RbBe2F5 [C2/c, monoclinic] by ML-r²SCAN => predicted band gap volume deformation potential -4.35 eV
Ca4LaHf2Sn3SbO18 [P3, trigonal] by ML-r²SCAN => predicted band gap volume deformation potential -8.40 eV